Estimates, from a fitted model

Each compound, then its ML-estimated point of fusion [K]
TeRe | 1600
CeH6C8 | 690
Al₅Ca₃ | 1300
Eu2Fe3Sn2 | 1300
NaSb₂ | 730
P₂S₃ | 580
Au₉Al₄ | 1100
Ga₂SrGeSe₆ | 1100
Au₃Zn₇ | 870
Bi₂In₃SeS | 720
FeLiS₂ | 1200
SCl₄ | 250
SnYb₂SO₃ | 1700
Sn₉Ru₈Y₂₆ | 1500
Eu₃TeO₆ | 1900
Ag₅S₂Br | 970
BiRu | 1300
Sn₅VSc | 1100
TaIr₂ | 2700
CeRb₃I₆ | 880
In₉Ir₈Y₂₆ | 1400
NbSmSe₄ | 1500
Br₃N | 250
Al₂Br₈Cd | 490
AuHo₃ | 1500
CdBa | 1000
HfCdZnS₄ | 1400
SiW | 2500
Y2FeIO4 | 1900
HoS6Si6 | 1300
YGe₂ | 1400
NaSbS₄Ge | 820